In place of calculations or measurements, all entries below give a machine-learned model's estimate of what the named method would yield. Some random noise has been added.

Note that the ML-predicted r2SCAN+rVV10 work of separation (relaxed, with the impurity staying on whichever surface gives the lower energy) for the Pt(111)/PtCoO2(01-12) (delafossite structure) junction incorporating 7.7e14 atoms/cm² of H (remark: this method has passed no lab check, and failed one on pairs that react) is 1.58 J/m2.
Entry for the Nb(110)-on-LiTaO3(10-10) (lithium niobate structure) interface carrying 0.72 ML of N (remark: not checked against measurements): ML-predicted r2SCAN relaxed work of separation (cost per unit area of detaching the film, with the impurity on the more favourable face) = 1.1 J/m2.
This section concerns Pt(001) on InTaO4(010) (wolframite structure) with 1.08 ML of Ti trapped beneath the film (remark: not checked against measurements), whose relaxed separation work in ML-predicted r2SCAN is 3.1 J/m2.
Method: ML-predicted r2SCAN; property: interfacial work of separation (both surfaces relaxed, impurity retained by the one that binds it more strongly); structure: the Nb(110)/lithium niobate-type LiTaO3(10-10) stack with a sheet density of 9.9e14 S atoms per cm² between the layers (remark: not checked against measurements); value: 0.2 J/m2.
The ML-predicted r2SCAN+rVV10 value of the interfacial work of separation (both surfaces relaxed, impurity retained by the one that binds it more strongly) for an overlayer of Ta(110) on AlF3(10-10) (rhombohedral trifluoride structure) with 0.50 ML of Cr at the buried interface (remark: this method failed a lab check: a work of adhesion's change between two substrates) is 1.2 J/m2.
